## K0.5Ag0.5Nb0.5Sb0.5O3/YLuO3 heterojunction, (001) orientation, at the in-plane lattice constant of SrZr0.25Sn0.75O3
an ML model of a dielectric-dependent hybrid with spin–orbit coupling results
remark: this method failed a lab check
electron barrier from the first layer into the second: 2.8 eV

## a-SiO2/Ti3Sb interface
ML-r²SCAN results
remark: a learned potential made the glass
unrelaxed work of separation: 0.8 J/m²

## GaN(10−10)–Ir(111) interface
ML-r2SCAN+rVV10 with HSE06 band edges results
electron barrier: 1.7 eV

## Y2MnSiW2O2 [No. 115], neutral manganese monovacancy (V_Mn), under manganese-rich conditions
ML-r²SCAN results
formation energy: 1.5 eV